Estimates for ideal, clean interfaces

According to ML-r2SCAN+rVV10, Pt3Sn(111) on a NaCl(001) (rock salt structure) substrate (remark: this method failed a lab check: a work of adhesion's change between two substrates) has a work of separation of 0.39 J/m².

At the ML-r2SCAN+rVV10 level, Ti3InN(111) [Pm-3m] on a Ru(0001) [P63/mmc] substrate shows a work of separation of 4.98 J/m².

According to ML-r2SCAN+rVV10, CrB4(101) [Pnnm] on a Pd4Se(100) [P-421c] substrate has a work of separation of 3.7 J/m².

At the ML-r2SCAN+rVV10 level, SrMg2As2(10-11) [P-3m1] on a BaMoO4(101) [I41/a] substrate shows a work of separation of 0.6 J/m².